Surrogate-model predictions

At the estimated HSE06 level, the Sn_Al-V_Al pair in θ-Al2O3 (C2/m) (remark: shallow levels aren't counted) shows a location of ε(0/-1) above the valence band edge of 1.38 eV.
According to ML-HSE06, Li on Hf's site next to interstitial Fe in monoclinic HfO2 (remark: shallow levels aren't counted) has a position of the -1/-2 level above the VBM of 3.41 eV.
According to ML-predicted HSE06, Re occupying one Zr site paired with a single Mo atom replacing Zr at nearest-neighbour distance in m-ZrO2 (remark: shallow levels aren't counted) has a -1/-2 ionization level above the VBM of 4.86 eV.
According to ML-predicted HSE06, Si at a C site beside a Mg atom occupying a Si site in 4H-SiC (remark: shallow levels aren't counted) has a position of the +3/+2 level above the VBM of 0.17 eV.
According to ML-predicted HSE06, a nearest-neighbor pair of W at an Al site and Ba in place of one Al atom in wurtzite AlN (remark: shallow levels aren't counted) has a (-1/-2) level measured from the valence band maximum of 5.32 eV.